Surrogate-model predictions

crystal & symmetry & system & method & result \\
\hline
diamond cubic Si & Fd-3m & interstitial C next to interstitial Li & ML-HSE & binding energy (positive if they attract) (Fermi level at mid-gap) 0.76 eV \\
monoclinic HfO$_2$ & - & (C$_{\mathrm{i}}$ + Cu$_{\mathrm{i}}$) complex & estimated HSE & binding energy (positive if they attract) (C_i(+4) + Cu_i(+1) → C_i–Cu_i(+5)) -0.34 eV \\
rutile TiO2 & P42/mnm & Al on Ti's site next to W on Ti's site & estimated HSE & binding energy (positive if they attract) (Al_Ti(+1) + W_Ti(+2) → Al_Ti–W_Ti(+3)) 0.07 eV \\
alpha-quartz SiO$_2$ & P3$_2$21 & (K$_{\mathrm{i}}$ + Li$_{\mathrm{i}}$) complex & estimated HSE & binding energy (positive if they attract) (between neutral defects) 3.83 eV \\
3C-SiC & F$\bar{4}$3m & (B$_{\mathrm{C}}$ + O$_{\mathrm{i}}$) complex & estimated HSE & binding energy (positive if they attract) (between neutral defects) 1.55 eV \\
bixbyite In2O3 & Ia-3 & Y on In's site next to a vacancy of O & ML-HSE & binding energy (positive if they attract) (Y_In(0) + v_O(+2) → Y_In–v_O(+2)) -0.14 eV \\
molybdenite (MoS$_2$) & P6$_3$/mmc & (Ga$_{\mathrm{Mo}}$ + v$_{\mathrm{Mo}}$) complex & ML-predicted HSE & binding energy (positive if they attract) (Fermi level at the valence band's top) 1.29 eV \\
wurtzite GaN & - & (Hf$_{\mathrm{Ga}}$ + O$_{\mathrm{i}}$) complex & estimated HSE & binding energy (positive if they attract) (Hf_Ga(+1) + O_i(0) → Hf_Ga–O_i(+1)) 0.6 eV \\